The following values are all machine-learning estimates of the named functional's results, rather than calculations or measurements. Some random noise has been added.

For interstitial H next to interstitial N in h-BN (P63/mmc), the complex binding energy (neutral defects, isolated defects minus complex) at the ML-estimated HSE06 hybrid DFT level of theory is about 3.75 eV.
Next is Ir(111) bonded to YTaO₄(010) (M′-fergusonite structure) with 11.2 atoms of Al per square nanometre in between (remark: this method failed a lab check: a work of adhesion's change between two substrates), where ML-estimated r2SCAN+rVV10 puts the interfacial work of separation at about 1.5 J/m2.
For the overall binding energy for a cluster of two As and one N substituted next to a vacancy in diamond cubic Si (Fd-3m) (remark: all defects neutral), the ML-estimated HSE06 hybrid DFT value is 5.7 eV.
The ML-estimated HSE06 hybrid DFT total binding energy (neutral cluster relative to all its separate neutral parts, positive if bound) for a monovacancy with one Bi and one Zn substituted in its first shell in diamond cubic elemental silicon (Fd-3m) is about 4.2 eV.
For Hf on Si's site next to Pd on Ge's site in zinc-blende SiGe (F-43m, an ordered alloy), ML-estimated HSE06 hybrid DFT gives the complex binding energy (neutral pair from neutral constituents, positive if bound) as 1.3 eV.
Turning to Br on Si's site next to interstitial Fe in zinc-blende SiGe (F-43m, an ordered alloy), the ML-estimated HSE06 hybrid DFT binding energy (positive if they attract) (between neutral defects) amounts to 1.51 eV.
Property: pairing energy (neutral pair from neutral constituents, positive = bound); system: the Bi-Sc pair (Bi$_\text{N}$–Sc$_\text{i}$) in alpha-GaN; ML-estimated HSE06 hybrid DFT value: 0.6 eV.
Within the ML-estimated HSE06 hybrid DFT approximation, the binding energy (positive if they attract) (between neutral defects) for the F–Zr complex (FGe–ZrSi) in zinc-blende SiGe (chemically ordered alloy) takes the value about 2.8 eV.
The ML-estimated r2SCAN meta-GGA functional places the segregation energy (dopant energy at the best interface site minus that inside the semiconductor) for a single Mg atom replacing Si where Cr₃Ga meets Si(001) (remark: an idealized interface) at -3.1 eV.
For a Nb interstitial defect neighboring a Cu-on-B substitution in zinc-blende BN, the binding energy (positive if they attract) (between neutral defects) expected from ML-estimated HSE06 hybrid DFT is about 5.46 eV.
ML-estimated HSE06 hybrid DFT | a vacancy whose nearest neighbours include two B in diamond cubic Si after capturing interstitial O (remark: all defects neutral) | binding energy of the added interstitial | about 2.9 eV
ML-estimated HSE06 hybrid DFT | Sc on Si's site next to interstitial Zr in diamond cubic Si (Fd-3m) | association energy for neutral defects (energy released on pairing) | about 2.49 eV
Evaluating the solute segregation energy (energy with the dopant at its preferred interface site less that with it in the semiconductor) for one Te atom in place of a host Si atom where Al meets Si(110) (remark: an idealized interface) with ML-estimated r2SCAN meta-GGA gives -2.1 eV.
Within ML-estimated r2SCAN meta-GGA, the relaxed work of adhesion for the TiN(001)/Ta₂C(01-11) (anti-CdI2 structure) junction incorporating 4.8 atoms/nm² of P (remark: not checked against measurements) comes to 0.5 J/m2.
